Machine-learning estimates, not calculations

monoclinic HfO2 in P21/c, first-neighbour pair formed by Lu occupying one Hf site and a single N interstitial / estimated HSE06 / energy gain upon Lu_Hf(-1) + N_i(+1) → Lu_Hf–N_i(0): 0.55 eV